Sr₂GeSe₄ (space group Pnma) by ML-r²SCAN+rVV10 => effective hole mass 1.44 m_0